Q: What does ML-r²SCAN+rVV10 with HSE06 band edges give for a cubic Ta(100)/cubic LiF(100) stack (remark: this method failed a lab check)?
A: The Schottky barrier height for electrons is 4.2 eV.